Estimated by a model fitted to DFT

surrogate r²SCAN+rVV10 run on cubic ZrB₁₂(100) on top of hexagonal Ta₅N₆(10-10) finished: work of separation = 4.22 J/m²
surrogate r²SCAN+rVV10 run on trigonal Ti₂O(0001) on top of tetragonal Pd₄Se(100) finished: work of separation = 5.51 J/m²
surrogate r²SCAN+rVV10 run on I4/mmm In(101) on Fm-3m Mg2Ge(110) (remark: this method failed a lab check: work of separation) finished: work of separation = 1.04 J/m²
surrogate r²SCAN+rVV10 run on P4/nmm CuMnAs(100) on F-43m CdSe(100) (remark: this method failed a lab check: work of separation) finished: work of separation = 1.19 J/m²
surrogate r²SCAN+rVV10 run on cubic NbC(100) on top of tetragonal Ca₂ZnN₂(001) (remark: this method failed a lab check: work of separation) finished: work of separation = 1.02 J/m²
surrogate r²SCAN+rVV10 run on hexagonal InN(11-20) on top of cubic Ge(110) finished: work of separation = 1.83 J/m²
surrogate r²SCAN+rVV10 run on cubic FeRh(100) on top of cubic LiZn(111) finished: work of separation = 2.49 J/m²
surrogate r²SCAN+rVV10 run on Immm V3B4(001) on Pmmn Ag3Sn(100) finished: work of separation = 2.82 J/m²
surrogate r²SCAN+rVV10 run on Fm-3m Ir(110) on C2/m TaSb2(10-1) finished: work of separation = 3.39 J/m²
surrogate r²SCAN+rVV10 run on cubic La(100) on top of cubic MgAg(110) finished: work of separation = 1.76 J/m²
surrogate r²SCAN+rVV10 run on C49-structured TiSi₂(010) with a NiAl(110) overlayer (remark: this method has passed no lab check, and failed one on pairs that react) finished: work of separation = 2.89 J/m²
surrogate r²SCAN+rVV10 run on hexagonal Mo₂GaC(0001) on top of TiAl3-type NbGa₃(112) finished: work of separation = 4.39 J/m²